Estimates for ideal, clean interfaces

ML-r²SCAN+rVV10 run on NiCl₂(0001)/Mg₄Ta₂O₉(0001) finished: work of separation = 0.39 J/m²
ML-r²SCAN+rVV10 run on Mo(100)/CuSe₂(101) finished: work of separation = 4.62 J/m²
ML-r²SCAN+rVV10 run on AlB₂(0001)/AlN(0001)B (remark: this method failed a lab check: work of separation) finished: work of separation = 3.24 J/m²
ML-r²SCAN+rVV10 run on Rh(001) on S-ended Ti2SC(0001) (211 MAX structure) (remark: this method has passed no lab check, and failed one on pairs that react) finished: work of separation = 2.79 J/m²
ML-r²SCAN+rVV10 run on Ti-terminated Ti₅Si₃(0001) with a Ce(111) overlayer (remark: this method has passed no lab check, and failed one on pairs that react) finished: work of separation = 2.65 J/m²
ML-r²SCAN+rVV10 run on P-62m Pd2Si(0001) on P63/mmc CuScO2(10-10) (remark: this method failed a lab check: work of separation) finished: work of separation = 1.18 J/m²
ML-r²SCAN+rVV10 run on I4/mmm NbGa3(001) on R-3m NaLuS2(10-14) (remark: this method failed a lab check: work of separation) finished: work of separation = 1.47 J/m²
ML-r²SCAN+rVV10 run on Co₂Si(001)/A15 W(110) finished: work of separation = 5.27 J/m²
ML-r²SCAN+rVV10 run on NbP(103)/Ni₃C(101̄4) finished: work of separation = 3.87 J/m²
ML-r²SCAN+rVV10 run on LiGaO₂(010) with an Os(0001) overlayer (remark: this method failed a lab check: a work of adhesion's change between two substrates) finished: work of separation = 1.61 J/m²
ML-r²SCAN+rVV10 run on Ni₃Ge(100)/CdAs₂O₆(101̄0) (remark: this method failed a lab check: work of separation) finished: work of separation = 3.24 J/m²
ML-r²SCAN+rVV10 run on monoclinic MoO₂(010)/Cd(0001) finished: work of separation = 0.74 J/m²
ML-r²SCAN+rVV10 run on SnO(001)/CsBr(100) finished: work of separation = 0.14 J/m²
ML-r²SCAN+rVV10 run on TiGe₂(010)/Li(100) finished: work of separation = 1.77 J/m²
ML-r²SCAN+rVV10 run on In(101)/Tm₂O₂S(0001) (remark: this method failed a lab check: work of separation) finished: work of separation = 0.87 J/m²
ML-r²SCAN+rVV10 run on Ta₂O₅(111) with a CuZn(110) overlayer (remark: this method failed a lab check: a work of adhesion's change between two substrates) finished: work of separation = 0.66 J/m²
ML-r²SCAN+rVV10 run on ZnGeN₂(010)/Cu₂ZnSnS₄(100) finished: work of separation = 0.92 J/m²
ML-r²SCAN+rVV10 run on Mo(110)/Ni₂In₃(101̄0) finished: work of separation = 3.39 J/m²
ML-r²SCAN+rVV10 run on Ta(110)/Mo₂C(101) finished: work of separation = 4.97 J/m²
ML-r²SCAN+rVV10 run on SeO₂(100)/NaNO₃(101̄4) finished: work of separation = 0.3 J/m²
ML-r²SCAN+rVV10 run on Ce(111) on C-ended Ti3AlC(111) (antiperovskite structure) (remark: this method has passed no lab check, and failed one on pairs that react) finished: work of separation = 3.49 J/m²
ML-r²SCAN+rVV10 run on Ibam Ti6Ge5(010) on Pm-3n Nb3Pt(100) finished: work of separation = 3.84 J/m²
ML-r²SCAN+rVV10 run on P-6m2 LiPd(0001) on P63/mmc Be(0001) finished: work of separation = 3.29 J/m²
ML-r²SCAN+rVV10 run on Zr-terminated ZrB₂(0001) with a Rh(001) overlayer (remark: this method has passed no lab check, and failed one on pairs that react) finished: work of separation = 6.3 J/m²